Neural-network predictions for materials that may not exist:

formula & theory & free energy of segregation to grain boundaries [eV] \\
\hline
Pt solute in Co at 600 K & ML-r2SCAN & -0.31 \\
Al solute in Au at 800 K & ML-r2SCAN & -0.28 \\
Sr solute in Ti at 400 K & ML-r2SCAN & -0.53 \\
Hg in Rh at 900 K & ML-r2SCAN & -0.68 \\
V solute in Pt at 600 K & ML-r2SCAN & 0.00 \\
Be solute in Pd at 550 K & ML-r2SCAN & -0.54 \\
Zr solute in Rh at 450 K & ML-r2SCAN & -0.59 \\
As solute in Al at 550 K & ML-r2SCAN & -0.49 \\
Te solute in Cu at 550 K & ML-r2SCAN & -0.95 \\
Sr solute in Mo at 600 K & ML-r2SCAN & -2.24 \\
Ti solute in Cu at 750 K & ML-r2SCAN & -0.43 \\
Mg solute in W at 500 K & ML-r2SCAN & -0.80 \\
N solute in Ni at 400 K & ML-r2SCAN & -0.93 \\
I dissolved in Co (hcp) at 500 K & ML-r2SCAN & -1.17 \\
Br solute in Au at 650 K & ML-r2SCAN & -0.55 \\
Sc solute in Co at 400 K & ML-r2SCAN & -0.85 \\
Zn solute in Ni at 750 K & ML-r2SCAN & -0.17 \\
P solute in Pd at 900 K & ML-r2SCAN & -1.24 \\
C solute in Ni at 600 K & ML-r2SCAN & -0.81 \\
Sr in Ru at 500 K & ML-r2SCAN & -1.68 \\
Re solute in Cu at 700 K & ML-r2SCAN & -0.26 \\
Cd solute in Ni at 400 K & ML-r2SCAN & -0.75 \\
Te solute in Pd at 550 K & ML-r2SCAN & -0.54 \\
Tl solute in Cu at 700 K & ML-r2SCAN & -0.73 \\